Ru$_{4}$TaSc$_{3}$ in Im$\bar{3}$m, no. 229 was studied in ML-r²SCAN, where its resistivity times mean free path equals 11.3 ×10⁻¹⁶ Ω m².
C2/m TaAs2(20-1) on Fm-3m HfN(100) was studied in ML-r2SCAN+rVV10, where its shortest distance across equals 2.69 Å.